ML estimates for real and hypothetical materials:

1. hexagonal YPdZn (P-62m): ML-DFT (r2SCAN) Debye temperature 231 K
2. RbTl2U3S8 (R3m): ML-r2SCAN+rVV10 Debye temperature 153 K
3. tetragonal Mg$_5$Cu$_4$Al (P4/mmm): ML-DFT (r2SCAN) Debye temperature 383 K
4. GdCu2IrPt2 (Cmm2): ML-DFT (r2SCAN) Debye temperature 293 K